Estimates, from a fitted model

Columns: ML-estimated atomic volume [Å³]; ML-estimated highest zone-centre phonon frequency [cm⁻¹]; ML-estimated point of fusion [kelvin]; ML-estimated room-temperature thermal conductivity [W/(m K)]
La₂N₂Sb, 23, 563, 1545, 7.0
Br₄Na₂Pd, 29, 260, 679, 1.0
HoMg₂, 26, 242, 1160, 18
NaFe3H6Cu2O14, 10.0, 2148, 776, 2.4
C₂Mn₂Pr, 13.2, 704, 1970, 12
orthorhombic Ce₄GaInS₉ (#41), 24, 360, 1713, 1.1
Ge₅O₁₂Tl₄, 16.6, 872, 1006, 2.3
Ca₄EuSi, 37, 219, 1068, 1.0
O₄SiTl₄, 20, 811, 836, 1.1
AgGaH₂O₅Si, 10.5, 2394, 1010, 1.8
KInH₂C₂SO₉, 12.2, 2366, 803, 1.4
tetragonal CrK₄P₂S₁₀ (#137), 26, 623, 922, 1.1
CuEr₂S₄, 21, 348, 1628, 1.7
cubic Mg₀.₁Sr₀.₁Ba₀.₃Zn₀.₅B₂O₄ (#227), 10.1, 1351, 1380, 3.2
orthorhombic Ge₃Ni₂Pr₃ (#63), 21, 231, 1581, 7.7
CGaLu₃, 21, 401, 1980, 3.1
KNa₃O₉P₃Zn, 13.5, 1109, 1097, 1.4
AgAs₃Ge₂, 23, 285, 852, 2.3
monoclinic C₂F₃HgS₂ (#15), 17.7, 1469, 419, 1.1
AsClKMoO₅, 17.5, 982, 855, 1.8
AgAu₂Ge₂, 18.2, 209, 749, 24
Cd₄GeO₁₂Ti₃, 11.4, 784, 1521, 1.8
KCu3Se2FO9, 13.4, 1014, 1016, 1.7
Cs₂Sb₂Ti, 42, 316, 1041, 1.0